# Surrogate-model predictions (not calculations)

## Bi in R-3m, dilute Se solute
ML-r2SCAN+rVV10 results
heat of solution from its element: -0.08 eV

## titanium in P6$_{3}$/mmc, #194, dilute Ge solute
ML-r²SCAN results
heat of solution from its element: -1.35 eV